ML-r²SCAN predicts that Ti3Ga on Si(110), with segregated Pt has an interface energy per unit area of -0.51 J m-2. ML-r²SCAN predicts that the NbAl$_3$/Ge(111) interface has an interface energy per unit area of 1.25 J m-2. ML-r²SCAN gives the NiAl/ZnO(000-1) interface an interface energy per unit area of -1.85 J m-2. ML-r²SCAN predicts that the RhSn/SiGe(110) interface has an interface energy per unit area of 0.37 J m-2. ML-r²SCAN gives the ZrGe/InP(001) interface an interface energy per unit area of 0.18 J m-2. ML-r²SCAN predicts that the Pt$_3$Te$_4$/Si(111) interface has an interface energy per unit area of -0.22 J m-2. ML-r²SCAN predicts that the NbGe$_2$/GaSb(110) interface has an interface energy per unit area of 1.11 J m-2. ML-r²SCAN predicts that the Au$_5$Sn/Ge(001) interface has an interface energy per unit area of 0.34 J m-2. ML-r²SCAN gives the TaRh$_3$/GaAs(110) interface an interface energy per unit area of 0.75 J m-2. ML-r²SCAN gives the PtSb/β-Ga$_2$O$_3$(100) interface an interface energy per unit area of 1.27 J m-2. ML-r²SCAN gives the Be/InAs(001) interface an interface energy per unit area of 1.54 J m-2. ML-r²SCAN gives the VPd$_2$/BAs(110) interface an interface energy per unit area of 0.88 J m-2.